These calculated values have been blurred a little, so none is exact

1. diamond cubic Si, Al substitutional paired with a S substitutional: approximate HSE06 hybrid DFT binding energy of the complex (energy cost of separating the pair) for Al_Si^-1 + S_Si^+1 → (Al_Si-S_Si)^0 1.12 eV
2. ferroelectric orthorhombic HfO2, La substitutional on Hf paired with a Sc substitutional on Hf: approximate HSE06 hybrid DFT (remark: the host may rearrange around La_Hf–Sc_Hf(0)) (0/-2) charge transition level above the VBM 1.34 eV
3. SiC (space group P63mc), Cr migration by the interstitial mechanism, 4H, charge +1, unpaired electrons: 1: approximate r2SCAN meta-GGA (remark: If the spin changes on the way, to 3 unpaired electrons, the barrier in r2SCAN could be as low as 3.01 eV; If the spin changes on the way, to 3 unpaired electrons, the barrier in HSE06 could be as low as 3.01 eV; If the spin changes on the way, to 5 unpaired electrons, the barrier in r2SCAN in the smaller cell could be as low as 3.12 eV) migration energy in the (0 0 1) plane 3.5 eV
4. 2H-WSe2 (space group P63/mmc), Cl on Se's site next to Cl on Se's site: approximate HSE06 hybrid DFT binding energy of the complex (energy cost of separating the pair) for neutral defects 0.96 eV
5. Al2O3 (space group R-3c), Mg migration by the vacancy mechanism, corundum, on Al's site, paired with a vacancy of Al, charge -4: approximate r2SCAN meta-GGA (remark: 1 of the search's elastic bands or relaxations gave no result, which could hide a lower path; The guest and the vacancy have formal charges of one sign, so they may repel, and be kept together only by the definition) migration energy in the (0 0 1) plane 2 eV
6. zinc-blende InP (space group F-43m), P on In's site next to P on In's site: approximate HSE06 hybrid DFT binding energy of the complex (energy cost of separating the pair) for P_In^0 + P_In^0 → (P_In-P_In)^0 0.54 eV
7. alpha-quartz SiO2, Al substitutional on Si paired with a Zr substitutional on Si: approximate HSE06 hybrid DFT binding energy of the complex (energy cost of separating the pair) for Al_Si^0 + Zr_Si^0 → (Al_Si-Zr_Si)^0 -0.14 eV
8. BN (space group F-43m), Be substitutional on B paired with a Be substitutional on B: approximate HSE06 hybrid DFT (remark: a level of Be_B–Be_B(0) may be missing) binding energy of the complex (energy cost of separating the pair) for neutral defects 0.38 eV
9. hexagonal GeO2, Hf substitutional on Ge paired with an Y substitutional on Ge: approximate HSE06 hybrid DFT (remark: the host may rearrange around Hf_Ge–Y_Ge(+2); Y_Ge can rearrange into a lower defect; the host may rearrange around Y_Ge(+2); a lower state of Y_Ge(+2) may be missing) binding energy of the complex (energy cost of separating the pair) for Hf_Ge^0 + Y_Ge^+2 → (Hf_Ge-Y_Ge)^+2 0.74 eV
10. wurtzite ZnO (space group P63mc), Cu on Zn's site next to interstitial Li: approximate HSE06 hybrid DFT binding energy of the complex (energy cost of separating the pair) for Cu_Zn^0 + Li_i^+1 + e⁻ → (Cu_Zn-Li_i)^0 1.11 eV
11. HfZrO4 (space group Pc), F substitutional on O paired with a La substitutional on Hf, an ordered alloy: approximate HSE06 hybrid DFT binding energy of the complex (energy cost of separating the pair) for EF = Ev + Eg/2 0.72 eV
12. YF3 (space group Pnma), Li migration by the interstitial mechanism, orthorhombic, charge +1: approximate r2SCAN meta-GGA migration barrier along [0 1 0] 0.65 eV
13. sinoite (Si2N2O), B substitutional on Si paired with a P substitutional on Si: approximate HSE06 hybrid DFT binding energy of the complex (energy cost of separating the pair) for B_Si^-1 + P_Si^+1 → (B_Si-P_Si)^0 1.07 eV
14. wurtzite AlN, Li substitutional on Al paired with an Y substitutional on Al: approximate HSE06 hybrid DFT binding energy of the complex (energy cost of separating the pair) for Li_Al^-1 + Y_Al^0 → (Li_Al-Y_Al)^-1 0.07 eV
15. monoclinic ZrO2 (space group P2_1/c), F substitutional on O paired with the H interstitial: approximate HSE06 hybrid DFT binding energy of the complex (energy cost of separating the pair) for Fermi level at the host's own trapped hole's level -0.18 eV
16. HfSiO4 (space group I4_1/amd), Al substitutional on Si paired with the H interstitial: approximate HSE06 hybrid DFT (0/-2) charge transition level above the VBM 5.13 eV
17. InGaZnO4 (space group P2/m), Mg on Zn's site next to interstitial F, an ordered alloy: approximate HSE06 hybrid DFT (remark: Mg_Zn–F_i(+1) can rearrange into a lower defect; Mg_Zn–F_i can rearrange into a lower defect; the host may rearrange around Mg_Zn–F_i(+1)) (+1/0) charge transition level above the VBM 1.12 eV
18. bixbyite Y2O3 (space group Ia-3), diffusion of Y-site Fe via Y vacancies, -3 charge state, unpaired electrons: 5: approximate r2SCAN meta-GGA three-dimensional migration energy 1.86 eV
19. SnO (space group P4/nmm), Fe migration by the interstitial mechanism, tetragonal, charge +1, unpaired electrons: 3: approximate r2SCAN meta-GGA migration energy in the (0 0 1) plane 0.3 eV
20. zinc-blende ZnTe, N substitutional on Te paired with a vacancy on the Te sublattice: approximate HSE06 hybrid DFT (remark: the host may rearrange around N_Te–v_Te(-1); N_Te–v_Te can rearrange into a lower defect) (+1/-1) charge transition level above the VBM 1.42 eV
21. rutile TiO2 (space group P4_2/mnm), migration of the Co interstitial, +3 charge state: approximate r2SCAN meta-GGA (remark: 1 of the search's elastic bands or relaxations gave no result, which could hide a lower path; The test that the top is a first-order saddle didn't settle; At the highest saddle the closed shell isn't the lowest electronic state; If the spin changes on the way, to 2 unpaired electrons, the barrier in r2SCAN could be as low as 1.09 eV; If the spin changes on the way, to 2 unpaired electrons, the barrier in HSE06 could be as low as 0.88 eV; If the spin changes on the way, to 4 unpaired electrons, the barrier in r2SCAN in the smaller cell could be as low as 1.37 eV) migration barrier along [0 0 1] 2.68 eV
22. zinc-blende GaAs, B substitutional on Ga paired with the H interstitial: approximate HSE06 hybrid DFT binding energy of the complex (energy cost of separating the pair) for B_Ga^0 + H_i^+1 + e⁻ → (B_Ga-H_i)^0 1.2 eV
23. MgO (space group Fm-3m), Sc on Mg's site next to Sc on Mg's site: approximate HSE06 hybrid DFT binding energy of the complex (energy cost of separating the pair) for Sc_Mg^+1 + Sc_Mg^+1 → (Sc_Mg-Sc_Mg)^+2 -0.4 eV
24. ZnSe (space group F-43m), Mg migration by the interstitial mechanism, zinc-blende, charge +2: approximate r2SCAN meta-GGA three-dimensional migration energy 0.75 eV